Estimates for ideal, clean interfaces

| crystal | method | remark | work of separation [J m-2] |
|---|---|---|---|
| ZnSnF6(11-20) on NaScO2(0001) | surrogate r²SCAN+rVV10 | - | 0.79 |
| ZrW2(100) on Mn2Au(001) | surrogate r²SCAN+rVV10 | - | 4.49 |
| Cmcm CrB(111) on P21/m ZrTe3(001) | surrogate r²SCAN+rVV10 | - | 1.04 |
| Cmcm YGe3(010) on C2/m Sb2AsS2(20-1) | surrogate r²SCAN+rVV10 | this method failed a lab check: work of separation | 1.57 |
| Zr2Se(100) on Pt2Si(100) | surrogate r²SCAN+rVV10 | - | 2.25 |
| IrSi(101) on Cs2GeF6(111) | surrogate r²SCAN+rVV10 | this method failed a lab check: work of separation | 0.29 |
| Fm-3m GeTe(100) on P-4m2 AlInP2(112) [zincblende (110)] | surrogate r²SCAN+rVV10 | - | 0.81 |
| ZnTe(110) on Cs2GeF6(110) | surrogate r²SCAN+rVV10 | - | 0.24 |
| MgCu2(111) on WN(10-10) | surrogate r²SCAN+rVV10 | - | 1.93 |
| VNi3(001) on NaI(100) | surrogate r²SCAN+rVV10 | this method failed a lab check: work of separation | 0.68 |
| C2/c SrGa4O7(100) on P42/mnm ZnF2(101) | surrogate r²SCAN+rVV10 | - | 1.51 |
| Fm-3m LaH2(111) on P6/mmm AlB2(0001) | surrogate r²SCAN+rVV10 | - | 2.79 |
| NbRh3(100) on CuInS2(110) | surrogate r²SCAN+rVV10 | this method failed a lab check: work of separation | 2.41 |
| monoclinic MoO2(010) on Dy(0001) | surrogate r²SCAN+rVV10 | - | 3.75 |
| CuTe(001) on HoHg(111) | surrogate r²SCAN+rVV10 | - | 1.83 |
| Pnma Sr3SiO(010) on C2/c BiVO4(010) | surrogate r²SCAN+rVV10 | - | 1.49 |